Properties predicted by machine learning for possibly hypothetical materials (not first-principles results):

ML-HSE06 with spin–orbit coupling run on In0.25Ga0.75As0.375P0.625/GaAs on GaP(110) (remark: this method failed a lab check) finished: hole barrier from the first layer into the second layer = -0.3 eV
ML-r2SCAN+U and HSE06 run on MnP2O6 (C2/m) finished: ε_inf = 2.6
ML-r2SCAN+rVV10 with HSE06 band edges run on ML tin diselenide on a tantalum carbide (100) electrode (remark: this method failed a lab check) finished: Φ_Bn = 0.0 eV
ML-DD-RSH-CAM run on cubic AsGa (F-43m), As_Ga center (remark: further charges may be stable) finished: (−1/0) acceptor level above the valence band = 1.7 eV
an ML model of the study of adsorption in HSE06 (starting from r2SCAN+rVV10's structures) run on cubic NiSc4Zn(221) surface (F-43m) finished: CO adsorption energy (HSE06) = -3.3 eV
ML-r2SCAN+rVV10 run on ML bismuth telluride on a bismuth (0001) electrode finished: unrelaxed W_sep = 0.3 J/m^2
ML-r2SCAN+rVV10 on a learned potential's paths run on rhombohedral GeS2 (R3m), S interstitial migration, path: the easiest finished: E_m = 0.5 eV
ML-hybrid DFT (HSE06) run on trigonal C10H9Br2N3Mg (P-3m1) finished: estimated energy band gap = 3.3 eV
ML-DFT (r2SCAN) run on trigonal Ag9Na20Ni6S5(11-20) surface (P-3m1) finished: workfunction = 2.5 eV
ML-DFT (r2SCAN) run on tetragonal CoGa3PtZn(001) surface (P4/nmm) finished: surface formation energy = 0.9 J/m^2
ML-DFT (r2SCAN) run on monoclinic Ca3Ru2Zn2(100) surface (P2_1/m) finished: ΔE_ads(NH2) at the r²SCAN level = -1.2 eV
ML-DFT (r2SCAN) run on tetragonal AlMg2Zn(411) surface (I4/mcm) finished: surface formation energy = 0.8 J/m^2
ML-DFT (r2SCAN) run on NbIr3 in contact with aluminum arsenide (001) finished: specific interfacial energy = 1.1 J/m^2
ML-r2SCAN+rVV10 run on hexagonal Ba4Ta2O9 (0001)/cubic calcium telluride (100) stack (remark: this method failed a lab check) finished: interfacial work of separation = 0.3 J/m^2
ML-DD-RSH-CAM run on hexagonal AlN (P6_3mc), N_i center (remark: further charges may be stable) finished: (−1/0) acceptor level above the valence band = 3.6 eV
ML-r2SCAN with HSE06 band edges run on YIr2 on AlN(10-10) (remark: this method failed a lab check) finished: Φ_Bn = 3.1 eV
an ML model of a dielectric-dependent hybrid with spin–orbit coupling run on K0.5Na0.5Ta0.75Nb0.25O3/K0.5Ag0.5Ta0.75Sb0.25O3 interface (substrate: LaScO3(001)) (remark: this method failed a lab check) finished: electron barrier from the first layer into the second layer = 0.3 eV
ML-DFT (r2SCAN) run on VCrIrAl (F-43m), neutral Cr vacancy, Cr-rich finished: formation energy E_f = 1.1 eV
ML-DFT (r2SCAN) run on La2ZrS5 (Pnma), (210) surface finished: ionization energy = 5.6 eV
ML-DFT (r2SCAN) run on TlPd2O4 (P21/m) finished: K_0 = 72 GPa
ML-r2SCAN+rVV10 with HSE06 band edges run on zinc (0001)/zircon-structured yttrium orthovanadate (100) finished: Φ_Bn = 0.3 eV
ML-DFT (r2SCAN) run on amorphous Sn74Zn13Ga13 oxide (remark: a learned potential made the glass) finished: ε_s = 14
ML-r2SCAN+rVV10 with HSE06 band edges run on film of B1 neodymium monosulfide (100) on rhombohedral calcium titanate (0001) (remark: this method failed a lab check; 4f levels left out) finished: Φ_Bn = 0.4 eV
ML-r2SCAN, quasi-harmonic to first order run on Cs2Sn2Se3 (P213) finished: mean linear thermal expansion coefficient at room temperature from r2SCAN = 29 ×10⁻⁶ K⁻¹